ML-r2SCAN meta-GGA predicts that Y50Zr50 glass (remark: a learned potential made the glass; the modulus is about 15% above a fully relaxed glass's) has a Young's modulus of 46.6 GPa.
ML-r²SCAN+rVV10 gives amorphous Se62As34Ge4 (remark: a learned potential made the glass) a Young's modulus of 14.5 GPa.
ML-r²SCAN+rVV10 predicts that amorphous Si0.63Al0.26B0.11O1.68N0.09 (remark: a learned potential made the glass) has a Young's modulus of 76 GPa.
ML-r²SCAN+rVV10 gives amorphous Zr15Ge85 (remark: a learned potential made the glass) a Young's modulus of 80 GPa.
ML-r²SCAN+rVV10 gives amorphous Si0.62N0.24H0.14 (2.060 g/cm3) (remark: a learned potential made the glass) a Young's modulus of 93 GPa.
ML-r²SCAN+rVV10 gives amorphous La55Si45 oxynitride with 16% N (remark: a learned potential made the glass) a Young's modulus of 84 GPa.
ML-r²SCAN+rVV10 gives amorphous Te67Si23Ge10 (remark: a learned potential made the glass) a Young's modulus of 17.9 GPa.
ML-r²SCAN+rVV10 predicts that amorphous Ta2O5-La2O3 (molar ratio 94:6) (remark: a learned potential made the glass) has a Young's modulus of 89 GPa.
ML-r²SCAN+rVV10 gives amorphous Ta2O5-TiO2-GeO2 (molar ratio 44.9:44.9:10.1) (remark: a learned potential made the glass) a Young's modulus of 95 GPa.
ML-r²SCAN+rVV10 gives amorphous Hf0.54Al0.28Si0.18O0.51N0.9 (remark: a learned potential made the glass) a Young's modulus of 174 GPa.
ML-r²SCAN+rVV10 gives amorphous SnO2-ZnO-WO3 (molar ratio 58:36:6) (remark: a learned potential made the glass) a Young's modulus of 113 GPa.
ML-r²SCAN+rVV10 gives amorphous As29Se54Te17 (remark: a learned potential made the glass) a Young's modulus of 15.4 GPa.
ML-r2SCAN meta-GGA predicts that Mg67Si33 glass (remark: a learned potential made the glass; the modulus is about 15% above a fully relaxed glass's) has a Young's modulus of 59 GPa.
ML-r²SCAN+rVV10 predicts that amorphous PbO-Bi2O3-Nb2O5-WO3 (molar ratio 70.2:12.5:6.5:10.7) (remark: a learned potential made the glass) has a Young's modulus of 32.2 GPa.
ML-r²SCAN+rVV10 predicts that amorphous PbO-doped ZnO (16 mol% PbO) (remark: a learned potential made the glass) has a Young's modulus of 65 GPa.
ML-r²SCAN+rVV10 gives amorphous Y53Fe47 oxide (remark: a learned potential made the glass) a Young's modulus of 106 GPa.
ML-r²SCAN+rVV10 predicts that amorphous P2O5-TiO2-Al2O3-SiO2 (molar ratio 22.4:40.6:17.5:19.6) (remark: a learned potential made the glass) has a Young's modulus of 74 GPa.
ML-r²SCAN+rVV10 gives amorphous Se45Ge28Sb17Ga10 (remark: a learned potential made the glass) a Young's modulus of 32.2 GPa.
ML-r2SCAN meta-GGA gives Ti46Ta39Pt15 glass (remark: a learned potential made the glass; the modulus is about 15% above a fully relaxed glass's) a Young's modulus of 117 GPa.
ML-r²SCAN+rVV10 gives amorphous B2O3-SiO2-ZrO2 (molar ratio 41.8:42.6:15.6) (remark: a learned potential made the glass) a Young's modulus of 41.1 GPa.
ML-r²SCAN+rVV10 predicts that amorphous Te50Ge17As33 (remark: a learned potential made the glass) has a Young's modulus of 21.5 GPa.
ML-r²SCAN+rVV10 gives amorphous Ta2O5-ZrO2-GeO2 (molar ratio 42.9:31.4:25.7) (remark: a learned potential made the glass) a Young's modulus of 92 GPa.
ML-r²SCAN+rVV10 gives amorphous Sc50P50 oxide (remark: a learned potential made the glass) a Young's modulus of 77 GPa.
ML-r²SCAN+rVV10 predicts that amorphous Nb2O5-TiO2 (molar ratio 85.2:14.8) (remark: a learned potential made the glass) has a Young's modulus of 67 GPa.